ML-r2SCAN+rVV10 with HSE06 band edges gives Pca21 ZrO2(110) on Pnma Ca3AsN(110) a ΔEv (film relative to the substrate) of -4.10 eV. ML-r2SCAN+rVV10 with HSE06 band edges predicts that Fm-3m Li2Se(110) on Imma Zn2SnO4(001) [spinel (100)], fit 2 has a ΔEv (film relative to the substrate) of 1.42 eV. ML-r2SCAN+rVV10 with HSE06 band edges predicts that R-3m Ba2NF(0001) on P21/c La2SiO5(010) has a ΔEv (film relative to the substrate) of 3.41 eV. ML-r2SCAN+rVV10 with HSE06 band edges gives Pnnm FeSe2(010) on Pnma SrZnO2(101) a ΔEv (film relative to the substrate) of 0.57 eV. ML-r2SCAN+rVV10 with HSE06 band edges predicts that P4/ncc Sr3SiO5(101) on I-42d CuGaS2(110) has a ΔEv (film relative to the substrate) of -1.72 eV. ML-r2SCAN+rVV10 with HSE06 band edges predicts that rhombohedral Bi2GeTe4 (0001) on orthorhombic BaTiO3 (100) has a ΔEv (film relative to the substrate) of 1.97 eV. ML-r2SCAN+rVV10 with HSE06 band edges predicts that rhombohedral RbLuSe2 (0001) on cubic BaZrO3 (100) has a ΔEv (film relative to the substrate) of 3.94 eV. ML-r2SCAN+rVV10 with HSE06 band edges predicts that orthorhombic CaTiO3 (001) on scheelite CaWO4 (001) has a ΔEv (film relative to the substrate) of 0.76 eV. ML-r2SCAN+rVV10 with HSE06 band edges predicts that rhombohedral KLaTe2 (0001) on rhombohedral LiRhO2 (10-14) has a ΔEv (film relative to the substrate) of 1.12 eV. ML-r2SCAN+rVV10 with HSE06 band edges gives cubic RbCaF3 (100) on tetragonal InPS4 (100) a ΔEv (film relative to the substrate) of -1.05 eV. ML-r2SCAN+rVV10 with HSE06 band edges gives enargite Cu3AsS4 (010) on orthorhombic CaSc2O4 (100) a ΔEv (film relative to the substrate) of 1.12 eV. ML-r2SCAN+rVV10 with HSE06 band edges gives R-3m CaGa2As2(10-14) on Fd-3m Ge(100) a ΔEv (film relative to the substrate) of 0.44 eV.